## Be3Mn on amorphous HfSiO4
ML-r2SCAN results
remark: a learned potential made the glass; this method failed a lab check
WF_eff: 4.0 eV

## 4H-SiC(000$\bar{1}$) covered by Ti$_3$SiC$_2$
ML-r2SCAN with HSE06 band edges results
remark: this method failed a lab check
E$_c$ − E$_F$ at the interface: 0.4 eV

## Cu$_4$Pt$_4$Rh (I4/mmm, #139)
ML-r2SCAN results
bulk resistivity at room temperature: 10 micro-ohm cm

## Pb$_3$Al$_3$Li$_4$O$_{12}$Br (P$\bar{4}$3n, #218)
ML-r2SCAN results
shear elastic modulus: 23 GPa

## Si-ended La$_2$SiO$_5$(010)/Ag(001) interface
ML-r2SCAN+rVV10 with HSE06 band edges results
E$_c$ − E$_F$ at the interface: 2.3 eV

## In$_2$Ag$_4$Sr$_3$ (C2/m, #12), V$_{Sr}^{×}$, Sr-rich
ML-r2SCAN results
defect formation energy: 2.2 eV

## SiGe(001) covered by PdGe
ML-r2SCAN with HSE06 band edges results
remark: this method failed a lab check
E$_c$ − E$_F$ at the interface: 0.8 eV

## V7AsO20 (P4/n)
ML-r2SCAN results
high-frequency dielectric constant: 6.3